Estimated by a model fitted to DFT

| Compound | Method | Remark | Work of separation [J/m²] |
|---|---|---|---|
| tetragonal tantalum phosphide (001)/cubic gallium nitride (110) interface | ML-predicted r²SCAN+rVV10 | this method failed a lab check: work of separation | 3.68 |
| cubic scandium monosulfide (100)/orthorhombic Ti6Ge5(010) interface | ML-predicted r²SCAN+rVV10 | - | 1.52 |
| P4/mmm FePt(001) on P213 OsSi(100) | ML-predicted r²SCAN+rVV10 | this method failed a lab check: work of separation | 4.32 |
| orthorhombic FeAl3Si2(100)/pyrite-type palladium diarsenide (100) interface | ML-predicted r²SCAN+rVV10 | - | 1.67 |
| tetragonal V8N(110)/bcc vanadium(100) interface | ML-predicted r²SCAN+rVV10 | - | 5.28 |
| P42/mnm MoO2(101) on R-3m HgIn(01-12) | ML-predicted r²SCAN+rVV10 | - | 1.08 |
| P-3m1 La2O2S(0001) on I-42d SiO2(001) | ML-predicted r²SCAN+rVV10 | - | 2.33 |
| hexagonal manganese telluride (0001)/orthorhombic calcium sulfate (001) interface | ML-predicted r²SCAN+rVV10 | - | 0.19 |
| orthorhombic copper antimony disulfide (001)/orthorhombic V2MoO8(010) interface | ML-predicted r²SCAN+rVV10 | - | 0.64 |
| hexagonal molybdenum ditelluride (0001)/cubic potassium oxide (111) interface | ML-predicted r²SCAN+rVV10 | - | 0.23 |
| cubic HoTl(111)/1T-PtTe2(0001) interface | ML-predicted r²SCAN+rVV10 | - | 1.7 |
| rhombohedral barium titanate (11-20)/double perovskite tricalcium tungstate (10-1) interface | ML-predicted r²SCAN+rVV10 | - | 2.3 |
| rhombohedral nickel carbide (01-12)/cubic YPd3(111) interface | ML-predicted r²SCAN+rVV10 | - | 3.47 |
| tetragonal titanium trialuminide (001)/trigonal magnesium bromide (0001) interface | ML-predicted r²SCAN+rVV10 | this method failed a lab check: work of separation | 0.37 |
| orthorhombic YGe3(001)/fluorite-type nickel disilicide (110) interface | ML-predicted r²SCAN+rVV10 | - | 1.56 |
| hexagonal hafnium(0001)/zinc-blende aluminum antimonide (111)A interface | ML-predicted r²SCAN+rVV10 | this method failed a lab check: work of separation | 2.52 |
| ruthenium aluminide (110) bonded to cuprous oxide (111) | ML-predicted r²SCAN+rVV10 | this method failed a lab check: a work of adhesion's change between two substrates | 2.47 |
| bcc tungsten(110)/olivine-type beryllium aluminate (101) interface | ML-predicted r²SCAN+rVV10 | this method failed a lab check: work of separation | 2.14 |
| Cmc21 Si2N2O(110) on Pna21 ZnSiN2(010) | ML-predicted r²SCAN+rVV10 | - | 3.81 |
| cubic PtAl(100)/β-Mo2N(001) interface | ML-predicted r²SCAN+rVV10 | - | 2.75 |
| body-centered tetragonal indium(110)/half-Heusler LiAlGe(110) interface | ML-predicted r²SCAN+rVV10 | this method failed a lab check: work of separation | 1.03 |
| trigonal IrGe4(10-10)/MoSi2-type TaNi2(001) interface | ML-predicted r²SCAN+rVV10 | - | 3.34 |
| Pnma PtGe(001) on I41/a SrMoO4(001) | ML-predicted r²SCAN+rVV10 | this method failed a lab check: work of separation | 0.52 |
| R-3 SbI3(10-11) on I41/a CaWO4(001) | ML-predicted r²SCAN+rVV10 | - | 0.3 |
| 1T-PdTe2(0001)/cubic beryllium sulfide (111)B interface | ML-predicted r²SCAN+rVV10 | this method failed a lab check: work of separation | 0.44 |
| C15 YRh2(100)/fcc silver(100) interface | ML-predicted r²SCAN+rVV10 | - | 2.33 |
| Pm-3m HoTl(100) on Cmcm ZrSi2(001) | ML-predicted r²SCAN+rVV10 | - | 2.82 |
| P-3m1 TiSe2(0001) on P63/mmc LaSeF(10-12) | ML-predicted r²SCAN+rVV10 | this method failed a lab check: work of separation | 0.48 |
| trigonal titanium diselenide (0001)/zinc-blende beryllium telluride (100) interface | ML-predicted r²SCAN+rVV10 | this method failed a lab check: work of separation | 0.4 |
| orthorhombic zinc germanium nitride (010)/tetragonal BaCu2O2(100) interface | ML-predicted r²SCAN+rVV10 | - | 1.75 |
| C15 HfMo2(110)/A15 Nb3Au(100) interface | ML-predicted r²SCAN+rVV10 | - | 4.7 |
| tetragonal cobalt distannide (100)/pyrochlore bismuth ruthenate (111) interface | ML-predicted r²SCAN+rVV10 | - | 1.33 |